Crystal; Space group; Case; Method; Remark; Result
Sr5Sb2OS; P4/mmm; -; ML-r2SCAN+rVV10; -; incompressibility 45.3 GPa
Ca₃Mg₃Te₂O₁₂; Ia3̄d; -; ML-DFT (r2SCAN); -; incompressibility 118 GPa
a-Al₂₃Si₆₅H₁₂ (at.%, 2.310 g/cc); -; -; ML-DFT (r2SCAN); a learned potential made the glass; static relative permittivity 16.2
BaNaYF₆; Cc; -; ML-hybrid DFT (HSE06); -; ε∞ 2.11
rhombohedral ZrCl₂ (0001) contacted by C49 ZrSi₂ (001); -; -; ML-r2SCAN+rVV10 with HSE06 band edges; this method failed a lab check; electron injection barrier 1.02 eV
crystalline W₃Lu–a-HfO₂ interface; -; -; ML-DFT (r2SCAN); "a learned potential made the glass; this method failed a lab check"; effective work function 3.67 eV
ScVO₂(SeO₃)₂; P2₁/c; magnesium replacing scandium (Mg_Sc); ML-r2SCAN with HSE06 band edges; further charges may be stable; (0/−) charge transition level above the VBM 1.10 eV
ScNi₂Ge₃; I4/mmm; -; ML-DFT (r2SCAN); -; bare plasma frequency ωpl 4.22 eV
NbGa₃Sb₃PO₁₆; I2₁2₁2₁; evaluated at temperature T = 300 K; ML-r2SCAN+rVV10; -; lattice thermal conductivity κ_pure of isotopically pure material 5.4 W m⁻¹ K⁻¹
Bi15FeO24; Pm; -; ML-r2SCAN, averaged at 300 K, over all directions; -; ⟨mh*⟩ 4.5 m₀
Ba₂Ra₃Ac₄TeO₁₄; P1; -; ML-DFT (r2SCAN); -; ε∞ 3.95
(112̄)-oriented HfTa₅C₄ surface; C2/m; -; an ML model of the study of adsorption in HSE06 (starting from r2SCAN's structures); -; ΔE_ads(OH) at the HSE06 level -2.15 eV
AgCd2AlTe4; I-42m; Mg on Al's site; ML-r2SCAN+rVV10 with HSE06 band edges; further charges may be stable; (0/−) charge transition level above the VBM 0.06 eV
a-TiO₂–Bi₂O₃ (92.5 mol% TiO₂, 7.5 mol% Bi₂O₃); -; -; ML-r2SCAN+rVV10; a learned potential made the glass; formation energy -3.08 eV/atom
crystalline MoWC₂–a-Al₂O₃ interface; -; -; ML-DFT (r2SCAN); "a learned potential made the glass; this method failed a lab check"; effective work function 4.19 eV
GaAl7Si8O28; P1; -; an ML model of an optimally tuned hybrid with spin-orbit coupling; -; predicted energy gap 8.87 eV